A fitted model's guesses for possibly hypothetical materials.

[ML-r²SCAN+U] NiCuP2O7 (P-1): elastic constant (C12) = 76 GPa
[ML-DFT (r2SCAN)] SrCa7La8In8Ag8 (Pmmn): elastic constant (C12) = 29 GPa
[ML-DFT (r2SCAN)] Ir2YSi (Pmmm): elastic constant (C12) = 144 GPa
[ML-DFT (r2SCAN)] Pd2GeAu9 (P4/mmm): elastic constant (C12) = 141 GPa
[ML-DFT (r2SCAN)] Ca2Mg5Zn4 (C2/m): elastic constant (C12) = 35 GPa
[ML-r²SCAN+rVV10] Y6AuBi2 (P-62m): elastic constant (C12) = 44 GPa
[ML-DFT (r2SCAN)] InAg3Sc2 (R-3m): elastic constant (C12) = 66 GPa
[ML-DFT (r2SCAN)] Th2NiTe6 (Pm): elastic constant (C12) = 25 GPa
[ML-DFT (r2SCAN)] Tb4Ga4FeCu3 (P-62m): elastic constant (C12) = 55 GPa
[ML-DFT (r2SCAN)] Co3Fe3Cr2Si7 (P4/nbm): elastic constant (C12) = 140 GPa
[ML-r²SCAN+rVV10] Ni2VLaO2 (P21/m): elastic constant (C12) = 100 GPa
[ML-DFT (r2SCAN)] GaCoLa (C2/m): elastic constant (C12) = 44 GPa
[ML-r²SCAN+rVV10] ZrGeTe3S (Cmc2_1): elastic constant (C12) = 12 GPa
[ML-DFT (r2SCAN)] IrY6Si2 (Immm): elastic constant (C12) = 47 GPa
[ML-r²SCAN+rVV10] Al6H12N2O4 (P-1): elastic constant (C12) = 25 GPa
[ML-DFT (r2SCAN)] YTa2AlGe2 (Cmcm): elastic constant (C12) = 106 GPa